Surrogate-model predictions

At the ML-estimated HSE06 hybrid DFT level, a defect pair of a P atom occupying a N lattice site and a Ta atom occupying an Al lattice site in AlN shows a binding energy Eb for P_N^{×} + Ta_Al^{•} ⇌ (P_N-Ta_Al)^{•} (positive means attraction) of 0.46 eV.